Within ML-RPBE, a (100) slab of lanthanum scandium arsenide La2Sc3As15 (#31) is found to have a RPBE adsorption energy of H of 0.0 eV. A dilute P solute in fcc Ga was studied in ML-DFT-r2SCAN, where its solution energy relative to the elemental solute equals 0.7 eV. A (01-11) slab of NOF3 (#164) was studied in ML-r2SCAN+rVV10, where its IP equals 9.7 eV. Within an ML model of a dielectric-dependent hybrid + SOC, the β-Al1.25Ga0.75O3/β-Al1.5In0.5O3 interface on β-Al1.5In0.5O3(−201) (remark: this method failed a lab check) is found to have a CBO (β-Al1.5In0.5O3 relative to β-Al1.25Ga0.75O3) of 0.0 eV.